Crystal  Space group  Case  Theory  Remark  Result
Ba2AuN  R-3m  -  ML-DFT (r2SCAN)  -  hole effective mass along c 1.91 mₑ
Y₅Pt₆  F-43m  -  ML-DFT (r2SCAN)  -  average volume per atom 21.4 Å³/atom
Zr₄Ta₁₀Nb₆V₃₅Zn₂Ge₃  P4/mmm  -  ML-DFT (r2SCAN)  -  largest atom-resolved magnetic moment 1.20 Bohr magnetons
SrAg2S2  P-3m1  -  ML-r2SCAN shifted to the HSE06 gap  -  direct absorption onset at α = 1 μm⁻¹ 1.90 eV
K₈ThH₁₄OsPd₃  P2₁  -  ML-r2SCAN shifted to the HSE06 gap  -  theoretical maximum power conversion efficiency of a 0.5 μm thick solar cell from direct absorption 12.9 %
CaSnVF₆  P-31c  -  ML-hybrid DFT (HSE06)  -  refractive index n 1.595
Tm6CoNi3Ge3Pd15  P4/mmm  -  ML-DFT (r2SCAN)  -  g(EF) 0.361 per eV per atom
CSi3O8  P4/mmm  -  ML-r2SCAN shifted to the HSE06 gap  -  Abbe number (νd) 87
FeY₂(PO₄)₃  C2  -  ML-r2SCAN+U and HSE06  -  highest piezoelectric d constant for shear deformation 12.0 pC/N
Ti(0001)/A-type sesquioxide-type La₂O₃(0001) interface  -  -  ML-r2SCAN+rVV10  this method failed a lab check  adhesion work (no more than twice the surface energy of the metal) 2.04 J/m^2
Y₃Zn₃Sb₄  I-43d  Va(Zn)  ML-r2SCAN with HSE06 band edges  further charges may be stable  acceptor level (0/1−) below Ec 0.71 eV
AcBrO  C2/m  -  ML-r2SCAN with spin–orbit coupling  -  r2SCAN gap with SOC 4.37 eV
amorphous B41Co28Si25P6 oxide  -  -  ML-r2SCAN+rVV10  a learned potential made the glass  average cation coordination number 3.72
Sr2Nb4GeSb3  P-4  -  ML-DFT (r2SCAN)  -  lowest free-carrier plasma energy 1.06 eV
BaMg₄Rh₂  R-3m  -  ML-DFT (r2SCAN)  -  ρ 4.60 g/cm^3
Sm2GeB2O8  Pbcn  interstitial H, in the growth that favours it most  ML-r2SCAN with HSE06 band edges  further charges may be stable  defect formation energy of the -1 charge state for EF at the valence band edge 6.13 eV
Ga₄GeS₇  Pc  -  ML-r2SCAN+D4  -  elastic modulus 53 GPa
NbCr₃  Fm-3m  -  ML-DFT (r2SCAN)  -  transport spin polarization Pt -36 %
C4H10ZnN6OS2  P2/c  -  ML-DFT (r2SCAN)  -  r2SCAN band gap without spin-orbit coupling 4.26 eV
CaMg₂Rh  Cmcm  -  ML-DFT (r2SCAN)  -  percentage of solar radiation absorbed by an opaque slab 33.8 %
WRh₂Ir  Ama2  -  ML-DFT (r2SCAN)  -  hyperbolic spectral bandwidth Δ(ħω) 0.000 eV
Ca₄ZrSi₃Ge₈O₂₈  R3  -  ML-DFT (r2SCAN)  -  maximum e31,f of a clamped film 0.56 C m⁻²
Sr₈PtIn₂  C2/m  -  ML-DFT (r2SCAN)  -  bulk/shear modulus ratio 1.96
Ba₂Sn₃ZnAl₄  P-4m2  -  ML-DFT (r2SCAN)  -  mean ε2 over 800–2500 nm (interband only, no Drude term) 25.5